Estimates, from a fitted model

# ML-estimated elastic constant C11 [gigapascals]; ML-estimated average atomic volume [Å³]; ML-estimated compression modulus [GPa]
Eu8Ga7 64 28.0 35.9
Ir1.44Pt0.56 511 14.37 330
SeCl6 13 27.6 8.6
Pb0.3TeSn0.7 120 32.0 40.5
In0.9Lu0.1 65 24.8 49.4
ZrPbF6 90 13.73 54
potassium lutetium tetrafluoride 110 15.43 54
Os0.83Pt0.17 655 14.16 372
Y6In4Ni3 110 23.1 72
La2N3 170 16.70 104
Zn3Hf 150 16.30 106
MoCl6 18 25.9 11.3
Be3In 190 11.89 97
Ga0.16Mg1.84Sr 50 31.0 28.2
GaAg3 110 16.58 97
Pd3SCl12 21 25.7 12.1
P0.02N1.98 3.6 20.1 2.63
Ni0.95Pt0.05 270 11.15 193
cubic Ta0.33Ti0.67 (Im-3m, cubic) 160 17.68 123
Fe0.4Mn0.6 170 12.17 121
tetragonal In0.8Sn0.2 (I4/mmm, tetragonal) 47 26.4 41.6
K2SI6 (Fm-3m) 20 38.7 14.2
SrClBr 62 28.6 34.9
EuCoAl 110 20.1 56